Calculated results with some random noise added

At the approximate HSE06 level, the C_O-Si_Hf pair in monoclinic HfO2 (space group P21/c) shows an energy gain upon C_O(+2) + Si_Hf(0) → C_O–Si_Hf(+2) of 3.14 eV.
At the approximate HSE06 level, a complex of Ge at a site normally held by Al and a single C atom replacing O at nearest-neighbour separation in α-Al2O3 (remark: C_O–Ge_Al(+5) may not be converged; C_O(+4) may not be converged) shows a binding energy (positive if they attract) (C_O(+4) + Ge_Al(+1) → C_O–Ge_Al(+5)) of -1.2 eV.
According to approximate HSE06, a Ti atom occupying a Si site beside Cl replacing a C atom in 4H-SiC has a neutral complex dissociation energy of 0.91 eV.